## NiCl2·2H2O (C2/m, No. 12)
ML-r2SCAN+U+rVV10 results
formation energy per atom: -1.06 eV/atom

## SbP2AuS9 (Cm, No. 8)
ML-r2SCAN meta-GGA results
formation energy per atom: -0.19 eV/atom

## Sr2RuO5 (strontium ruthenium oxide) (P212121, No. 19)
ML-r2SCAN meta-GGA results
formation energy per atom: -2.17 eV/atom

## BaLaCo4As4 (barium lanthanum cobalt arsenide) (P4/mmm, No. 123)
ML-r2SCAN meta-GGA results
formation energy per atom: -0.70 eV/atom

## FePdF6 (iron palladium fluoride) (C2/c, No. 15)
ML-r2SCAN+U results
formation energy per atom: -2.00 eV/atom

## K2FeSe2F (P-3m1, No. 164)
ML-r2SCAN+rVV10 results
formation energy per atom: -1.51 eV/atom

## Ta3V3Ga2Sb (tantalum vanadium gallium antimonide) (P-3m1, No. 164)
ML-r2SCAN meta-GGA results
formation energy per atom: -0.21 eV/atom

## Mg-In-Ga compound MgIn4Ga (Cmcm, No. 63)
ML-r2SCAN meta-GGA results
formation energy per atom: 0.01 eV/atom

## K16NaOsV8Mn6H48 (Fm-3m, No. 225)
ML-r2SCAN+rVV10 results
formation energy per atom: -0.25 eV/atom

## Al-Pt-Zn compound Al3PtZn2 (Pmmm, No. 47)
ML-r2SCAN meta-GGA results
formation energy per atom: -0.39 eV/atom

## NiMoO4 (nickel molybdenum oxide) (Cmcm, No. 63)
ML-r2SCAN+U+rVV10 results
formation energy per atom: -1.73 eV/atom

## Pb2CdPtO6 (lead cadmium platinum oxide) (Cmmm, No. 65)
ML-r2SCAN meta-GGA results
formation energy per atom: -0.97 eV/atom